Estimates, from a fitted model

ML-estimated bulk modulus [GPa]
SrAs is 46
TaC2 is 320
BaCo2Pb9 is 43
Ir5Si4 is 250
Zn0.1Ca0.9F2 is 80
Ag0.3Cu1.66S is 77
Er0.2Y1.8S3 is 77
NaLu(GeO3)2 is 100
Cu4Si2O7(OLi)2 is 100
As2Ba2O7 is 52
AlCoCu2 is 150
Cu3Mo3N is 240
EuV4Al8 is 110
Ba1.88Sr0.12NbVO6 is 150
LaMn0.93Ge0.2Sb1.8 is 57
NaLaH2O3 is 50